Values estimated by a neural network for possibly hypothetical materials.

formula; symmetry; system; functional; remark; result
monoclinic Ca4La4Ga8Ag2Ir; #10; -; ML-DFT (r2SCAN); -; plasma frequency 2.68 eV
non-crystalline tantalum silicon oxynitride (Si/(Ta+Si) = 0.45, N/(N+O) = 0.41); -; -; ML-DFT (r2SCAN); a learned potential made the glass; static dielectric constant 14.0
GaP0.8125As0.1875/Al0.9375In0.0625P, strained to Al0.625Ga0.375P (001); -; -; ML-HSE06 with spin–orbit coupling; this method failed a lab check; hole barrier from the first layer into the second 0.66 eV
TaVGe2; P21/m; Ge and Ta on each other's sites, charge: 0; ML-DFT (r2SCAN); -; energy to exchange two nearby atoms 3.36 eV
cubic Au3Ag4Zn4; #221; -; ML-DFT (r2SCAN); -; estimated band gap 0.00 eV
MgSiAs2 (101) [I-42d] grown on CuGaSe2 (110) [I-42d]; -; -; ML-r2SCAN+rVV10 with HSE06 band edges; -; valence offset (film less substrate) 0.07 eV
tetragonal ordered CuIn0.5Al0.5Te2; #82; Ag_In; ML-r2SCAN+rVV10 with HSE06 band edges; further charges may be stable; transition level above valence band (0/-1) 0.10 eV
amorphous K73Ba15Nb12 oxide; -; -; ML-DFT (r2SCAN); a learned potential made the glass; static dielectric constant 11.8